Values estimated by a neural network for known or invented materials (not first-principles results).

formula  theory  remark  result
BaSiF6(11-20)/Sb2TeSe2(0001) interface  ML-r²SCAN+rVV10 with HSE06 band edges  -  conduction band offset (BaSiF6 relative to Sb2TeSe2) 4.41 eV
AlInAs2(100) [zincblende (110)]/Cu2S(101) interface  ML-r²SCAN+rVV10 with HSE06 band edges  -  conduction band offset (AlInAs2 relative to Cu2S) 0.18 eV
AlN(11-20)/CaMgC2O6(10-14) interface  ML-r²SCAN+rVV10 with HSE06 band edges  -  conduction band offset (AlN relative to CaMgC2O6) 0.19 eV
ZrS2(0001)/BiO2(11-1) interface  ML-r²SCAN+rVV10 with HSE06 band edges  -  conduction band offset (ZrS2 relative to BiO2) 0.18 eV
InOF(101)/BaZrO3(100) interface  ML-r²SCAN+rVV10 with HSE06 band edges  -  conduction band offset (InOF relative to BaZrO3) -2.48 eV
CuBr(110)/BaMgF4(010) interface  ML-r²SCAN+rVV10 with HSE06 band edges  -  conduction band offset (CuBr relative to BaMgF4) -2.70 eV
P213 RuSi(110) on R-3m RbErO2(10-14)  ML-r²SCAN+rVV10 with HSE06 band edges  4f levels left out  conduction band offset (RuSi relative to RbErO2) -1.63 eV
Ba3Nb2O8(01-12)/Lu2Sn2O7(110) interface  ML-r²SCAN+rVV10 with HSE06 band edges  -  conduction band offset (Ba3Nb2O8 relative to Lu2Sn2O7) 1.48 eV
InGaAs2(001) [zincblende (100)]/cubic GaN(110) interface  ML-r²SCAN+rVV10 with HSE06 band edges  -  conduction band offset (InGaAs2 relative to GaN) -0.74 eV
Rb2ZnCl4(001)/Ca2GeO4(010) interface  ML-r²SCAN+rVV10 with HSE06 band edges  -  conduction band offset (Rb2ZnCl4 relative to Ca2GeO4) -0.16 eV
NaCl(100)/RbN3(101) interface  ML-r²SCAN+rVV10 with HSE06 band edges  -  conduction band offset (NaCl relative to RbN3) 0.00 eV
LaOF(100)/SrSi6N8(110) interface  ML-r²SCAN+rVV10 with HSE06 band edges  -  conduction band offset (LaOF relative to SrSi6N8) 0.39 eV